Learned estimates of DFT results for materials that may not exist:

We ran ML-r2SCAN+rVV10 on Gd4Te7 (space group P-42m) and found that its bulk modulus is 60 GPa.
When single-layer PdSe₂ on an As(0001) electrode is calculated with ML-r2SCAN+rVV10 with HSE06 band edges (remark: this method failed a lab check), the electron barrier is 0.9 eV.
We ran ML-r2SCAN+D3 on amorphous Ge36S45Te19 (remark: a learned potential made the glass) and found that its formation energy is -0.2 eV/atom.
We ran ML-RPBE on the (103) surface plane of Cr₃Au₁₂Ge (space group P4/mmm) and found that its adsorption energy of Cl by RPBE is -0.8 eV.
We ran ML-DFT (r2SCAN) on the (001) surface plane of AuSiNS (space group P4₂/m) (from the bulk band edges) and found that its ionization energy is 5.9 eV.
When TiPt₃₆Ge₂₃ (space group R3) is calculated with ML-DFT (r2SCAN), the shear modulus is 38 GPa.
We ran ML-DFT (r2SCAN) on a neutral vacancy on the Ge sublattice in YTc₄Ge₂ (space group P4₂/mnm) (Ge-rich limit) and found that its formation energy is 3.3 eV.
When the (112̄0) surface plane of barium hexafluoronickelate(IV) (space group R3̄m) (from the bulk band edges) is calculated with ML-hybrid DFT (HSE06), the ionization energy is 10.7 eV.